A fitted model's guesses for real and hypothetical materials:

We ran ML-r2SCAN+U on a (010)-oriented surface of V$_6$Y$_4$Ni$_3$O$_{24}$ (P$\bar{1}$, #2) (from the bulk band edges) and found that its VBM depth below vacuum is 7.44 eV. We ran ML-HSE06 on a (010)-oriented surface of SrCo$_2$Ta$_2$O$_8$ (P$\bar{1}$, #2) (from the bulk band edges) and found that its VBM depth below vacuum is 6.34 eV.